Crystal; Theory; Remark; Formation energy [eV/atom]
amorphous Si43Sc33Y24 oxynitride with 21% N; ML-r2SCAN; a learned potential made the glass; -2.96
amorphous germanium aluminum oxide (Al/(Ge+Al) = 0.39); ML-r2SCAN; a learned potential made the glass; -2.46
amorphous Se-Ge-Si (24 at.% Ge and 7 at.% Si, balance Se); ML-r2SCAN+D3; a learned potential made the glass; -0.21
amorphous silicon titanium yttrium aluminum oxide (Ti/(Si+Ti+Y+Al) = 0.23, Y/(Si+Ti+Y+Al) = 0.07, Al/(Si+Ti+Y+Al) = 0.05); ML-r2SCAN; a learned potential made the glass; -3.02
amorphous As81La14Ti5 oxide; ML-r2SCAN; a learned potential made the glass; -2.11
amorphous S-Te (49 at.% Te, balance S); ML-r2SCAN+D3; a learned potential made the glass; 0.08
amorphous silicon yttrium scandium lanthanum oxide (Y/(Si+Y+Sc+La) = 0.22, Sc/(Si+Y+Sc+La) = 0.09, La/(Si+Y+Sc+La) = 0.06); ML-r2SCAN; a learned potential made the glass; -3.23
amorphous Al82Si13Y5 oxide; ML-r2SCAN; a learned potential made the glass; -3.13
amorphous silicon magnesium lanthanum oxide (Si0.8Mg0.16La0.04O1.82); ML-r2SCAN; a learned potential made the glass; -2.94
amorphous SiTaYON (18.9 at.% Si, 13.2 at.% Ta, 3.6 at.% Y, 41.2 at.% O and 23.2 at.% N); ML-r2SCAN; a learned potential made the glass; -2.24
amorphous Te-S (42 at.% S, balance Te); ML-r2SCAN+D3; a learned potential made the glass; 0.09
amorphous Sb52Sr48 oxynitride with 17% N; ML-r2SCAN; a learned potential made the glass; -2.07